Surrogate-model predictions

According to estimated HSE06, a nearest-neighbor pair of Nb replacing a Zn atom and Cl on the O site in wurtzite ZnO has a binding energy (positive if they attract) (Cl_O(+1) + Nb_Zn(+3) → Cl_O–Nb_Zn(+4)) of -1.56 eV.
At the ML-estimated r2SCAN level, Ge interstitial in the 0 charge state in β-Ga2O3 shows a migration barrier of 0.52 eV.
According to ML-estimated r2SCAN, vacancy-mediated C diffusion in GeO2 (space group P42/mnm) (rutile, on O's site, paired with a vacancy of O, charge 0) has a migration energy of 2.87 eV.
At the surrogate HSE06 level, a single Al atom replacing Si immediately neighbouring substitutional Li on the Si site in beta-Si3N4 (space group P63/m) shows a defect-pair binding energy for Al_Si(-1) + Li_Si(-2) → Al_Si–Li_Si(-3) of -0.86 eV.
According to surrogate r2SCAN, the As interstitial in the +1 charge state in HfSiO4 (zircon-type) has an activation energy for migration of 0.69 eV.
According to ML-r2SCAN, diffusing Zr interstitials in charge state +4 in fluorite CaF2 has a migration barrier of 2.96 eV.
According to surrogate HSE06, the Sn_Si-Zn_Si pair in α-quartz SiO2 (space group P3221) has a pair binding energy at total charge 0 of 0.56 eV.
According to ML-estimated HSE06, arsenic in place of one oxygen atom paired with potassium in place of one hafnium atom in monoclinic HfO2 (remark: shallow levels aren't counted) has a E_C − ε(+4/+2) of 4.15 eV.
According to ML-estimated r2SCAN, interstitial N in the +1 charge state in AlAs (space group F-43m) (zinc-blende) has a long-range migration barrier of 1.47 eV.
At the ML-estimated HSE06 level, a complex of the In-on-Ga substitution and an empty Ga lattice site at nearest-neighbour separation in wurtzite GaN shows a binding energy (positive if they attract) (In_Ga(0) + v_Ga(-2) → In_Ga–v_Ga(-2)) of 0.12 eV.
At the ML-estimated HSE06 level, Ca occupying one Al site next to substitutional Ag on the Al site in α-Al2O3 (remark: shallow levels aren't counted) shows a transition level for -1/-2 relative to the VBM of 1.92 eV.
According to surrogate r2SCAN, substitutional Te on the N sublattice diffusing with a N vacancy in TiN (space group Fm-3m) (rock-salt) has a diffusion barrier of 3.98 eV.
According to surrogate HSE06, a Li_i interstitial beside a B_Si substitution in 4H-SiC (space group P63mc) has a binding energy (positive if they attract) (between neutral defects) of 4.13 eV.
According to ML-predicted r2SCAN, the -1 state of vacancy-assisted As on P sites (with V_P) in GaP (zinc-blende) has a rate-limiting migration barrier of 2.76 eV.
According to ML-HSE06, one Ba atom in place of a host Ti atom in the first coordination shell of a single Li interstitial in rutile TiO2 (remark: shallow levels aren't counted) has a +2/+1 level below the conduction band minimum of 3.05 eV.
According to surrogate r2SCAN, the Pt interstitial in charge state +2 in LiTaO3 (space group R3c) (rhombohedral) has a long-range migration barrier of 2.18 eV.
At the ML-estimated HSE06 level, Li occupying one B site paired with substitutional C on the B site at nearest-neighbour distance in cubic BN shows a binding energy (positive if they attract) (Fermi level at the valence band's top) of 0.38 eV.
According to ML-estimated HSE06, Co at an interstitial site as a nearest neighbour of an extra Mn atom between lattice sites in silicon has a complex binding energy for total charge +2 of 0.06 eV.
According to ML-HSE06, Hf on the Cd sublattice and substitutional N on the Te site on neighbouring sites in zinc-blende CdTe (space group F-43m) has a pair binding energy for a Fermi level at the valence band's top of 0.81 eV.
According to ML-HSE06, S on O's site next to interstitial Li in orthorhombic Si2N2O has a fixed-charge binding energy for S_O(0) + Li_i(-1) → S_O–Li_i(-1) of 0.85 eV.
According to estimated HSE06, Ge on Mg's site next to interstitial H in rock-salt MgO has a binding energy for all-neutral constituents of 1.65 eV.
At the surrogate r2SCAN level, B_Al–V_Al pair in fcc Al shows a migration barrier of 1.37 eV.
According to surrogate r2SCAN, the +3 state of diffusing Fe interstitials in SnO2 (rutile) has a migration energy of 0.53 eV.
According to ML-estimated HSE06, Nb substituting for W and Mg at a site normally held by W side by side in 2H-WS2 has an association energy for Mg_W(-3) + Nb_W(-1) → Mg_W–Nb_W(-4) of -1.53 eV.